Estimates, from a fitted model

For each compound: ML-estimated lattice parameter c [ångströms]; ML-estimated melting point [K]; ML-estimated Debye temperature θ_D [kelvins]
Ca2Cu2NiS2O2 [I4/mmm]: 18.66, 1496, 300
Ir2NiSb [I4/mmm]: 6.85, 1662, 264
B0.08Ta0.92Al2 [P6/mmm]: 7.52, 1959, 435
RhC2 [P6_3/mmc]: 5.81, 1534, 494
Cr2SbIr [I-4m2]: 7.53, 1611, 257
Ca2As3Pb3BrO12 [P6_3/m]: 7.09, 1316, 287
K2CoC2 [P-3m1]: 6.13, 1087, 260
Pb2Bi2S5 [P-3m1]: 17.66, 1073, 182